{"formula": "La2GeWO8", "sg": "I-4", "xc": "ML-DFT (r2SCAN)", "me* [m_e]": 3.1}
{"formula": "Zr32O9Y27", "sg": "P42/mnm", "case": "(110) surface", "xc": "ML-DFT (r2SCAN)", "surface formation energy [J/m^2]": 1.45}
{"formula": "orthorhombic CaCu₄O₃", "sg": "Pmmm", "xc": "ML-DFT (r2SCAN)", "intraband plasma frequency [eV]": 1.65}
{"formula": "triclinic BaNa₂SiTeSe₃", "sg": "P1", "xc": "ML-r2SCAN and r2SCAN+rVV10", "static dielectric constant κ": 10.5}
{"formula": "orthorhombic BaSr₂O₃", "sg": "Pbcm", "xc": "ML-r2SCAN+rVV10", "directionally averaged lattice thermal conductivity κl at 300 K for a monoisotopic composition (Peierls–Boltzmann equation, r2SCAN) [W/(m·K)]": 3.7}
{"formula": "Bi23AlGe2O40", "sg": "P1", "case": "(100) surface, from the bulk band edges", "xc": "ML-DFT (r2SCAN)", "valence band maximum below the vacuum level [eV]": 5.44}
{"formula": "amorphous Sb26Si5Te45Se24", "xc": "ML-hybrid DFT (HSE06)", "remark": "a learned potential made the glass", "estimated Eg excluding tail states [eV]": 1.43}
{"formula": "monoclinic KAc₂TaO₆", "sg": "C2/m", "xc": "ML-DFT (r2SCAN)", "heat of formation [eV per atom]": -3.32}
{"formula": "V24Rh5Au3", "sg": "Im-3", "case": "(301) surface", "xc": "ML-DFT (r2SCAN)", "surface formation energy [J/m^2]": 2.82}
{"formula": "amorphous Al20.5Si16.2Sr1.9O54N7.4", "xc": "ML-hybrid DFT (HSE06)", "remark": "a learned potential made the glass", "estimated gap with tail states [eV]": 4.67}
{"formula": "orthorhombic Bi₂₄O₃₃(PO₄)₂", "sg": "P222", "xc": "ML-DFT (r2SCAN)", "high-frequency dielectric constant": 5.46}
{"formula": "monoclinic Tl₂Ni(SeO₃)₂", "sg": "C2/m", "xc": "ML-r2SCAN+U", "valence-band hole effective mass [m_e]": 1.50}
{"formula": "Sr3(PO4)2", "sg": "R-3m", "case": "interstitial O", "xc": "ML-hybrid DFT (HSE06)", "remark": "further charges may be stable", "trap level Et − Ev (+/0) [eV]": 1.15}
{"formula": "melt-quenched amorphous SrO-doped Nb₂O₅ (3.9 mol% SrO)", "xc": "ML-r2SCAN+rVV10", "remark": "a learned potential made the glass", "mass density [g/cm3]": 4.14}
{"formula": "orthorhombic CaTiO₃(011) surface", "sg": "Imma", "xc": "ML-r2SCAN+rVV10", "surface formation energy [J/m^2]": 1.44}
{"formula": "interface between CaAg and Si(001), with segregated Mg", "xc": "ML-DFT (r2SCAN)", "interface energy E_int [J/m^2]": 0.02}
{"formula": "orthorhombic Be₃MgSe₄", "sg": "Pmn2₁", "case": "antisite Se on the Be sublattice", "xc": "ML-r2SCAN+rVV10 with HSE06 band edges", "remark": "further charges may be stable", "trap level Et − Ev (+/0) [eV]": 0.83}
{"formula": "tetragonal CaHoGa₁₂(201) surface", "sg": "P4/nbm", "xc": "ML-DFT (r2SCAN)", "surface formation energy [J/m^2]": 0.76}
{"formula": "triclinic Ti₂MnCo₆Ni₁₅", "sg": "P1", "xc": "ML-DFT (r2SCAN)", "intraband plasma frequency [eV]": 3.12}
{"formula": "orthorhombic Li₂TiWN₄", "sg": "Pmn2₁", "xc": "ML-DFT (r2SCAN)", "compression modulus [GPa]": 99}
{"formula": "InAs2S6", "sg": "R3", "xc": "ML-r2SCAN+rVV10", "remark": "without LO-TO splitting", "highest phonon wavenumber at q = 0 (without LO–TO splitting) [1/cm]": 390}
{"formula": "Ag2Mo2O7", "sg": "P-1", "case": "Ta on Mo's site", "xc": "ML-hybrid DFT (HSE06)", "remark": "further charges may be stable", "trap level Et − Ev (+/0) [eV]": 0.25}
{"formula": "film of Co(0001) on BaF₂(111)", "xc": "ML-r2SCAN+rVV10 with HSE06 band edges", "Schottky barrier height for electrons [eV]": 3.29}
{"formula": "orthorhombic HgBe₂Se₃", "sg": "C222₁", "xc": "ML-r2SCAN+rVV10", "estimated band gap Eg [eV]": 2.01}